Machine-learning estimates, not calculations

At the ML-HSE06 level, Cu occupying one Hf site in the first coordination shell of Al occupying one Zr site in Hf0.5Zr0.5O2 in hafnia's polar orthorhombic form, with Hf and Zr in alternate (001) planes shows a binding energy evaluated at mid-gap of 0.15 eV.

According to ML-HSE06, the nearest-neighbour configuration of one Li atom in place of a host Al atom and Na substituting for Al in 2H-AlN has a binding energy for Li_Al(-1) + Na_Al(-2) → Li_Al–Na_Al(-3) of -0.41 eV.

According to estimated HSE06, a single Fe atom replacing Ga as a nearest neighbour of a single Y atom replacing Ga in wurtzite GaN has a neutral complex dissociation energy of 0.07 eV.

According to surrogate HSE06, the Ca-on-Si substitution directly beside substitutional C on the Si site in sinoite (Si2N2O) has a binding energy associated with C_Si(0) + Ca_Si(0) → C_Si–Ca_Si(0) of 1.45 eV.

At the ML-estimated HSE06 level, In on the Al sublattice as a nearest neighbour of F occupying one O site in α-Al2O3 shows an energy released by the reaction F_O(+1) + In_Al(0) → F_O–In_Al(+1) of 0.14 eV.

At the surrogate HSE06 level, the nearest-neighbour configuration of an interstitial Co atom and Ga occupying one Ge site in Ge-I shows a binding energy for E_F pinned at the valence band's top of 0.42 eV.

At the ML-predicted HSE06 level, the Se-on-F substitution in the first coordination shell of Al on the Ca sublattice in fluorite CaF2 shows a binding energy for all-neutral constituents of 6.07 eV.

According to estimated HSE06, N on the O sublattice directly beside one Mg atom in place of a host Sn atom in rutile SnO2 has a binding energy (positive if they attract) (Fermi level at mid-gap) of 1.55 eV.

According to estimated HSE06, interstitial beryllium beside lithium substituting for indium in crystalline InGaZnO4, with Ga and Zn ordered in rows has a reaction energy gain for Li_In(-1) + Be_i(+2) → Li_In–Be_i(+1) of 2.02 eV.

According to surrogate HSE06, the Li_Ti-Zr_Sr pair in tetragonal SrTiO3 (I4/mcm) has a binding energy (positive if they attract) (Li_Ti(-3) + Zr_Sr(+2) → Li_Ti–Zr_Sr(-1)) of 0.42 eV.

According to estimated HSE06, a fluorine atom occupying an oxygen site next to a Li_i interstitial in alpha-quartz SiO2 (P3221) has a binding energy evaluated at the conduction band's bottom of -0.03 eV.

According to ML-estimated HSE06, O at an interstitial site and Li at a site normally held by Zr side by side in monoclinic ZrO2 has a binding energy (positive if they attract) (Li_Zr(-3) + O_i(-2) → Li_Zr–O_i(-5)) of -0.64 eV.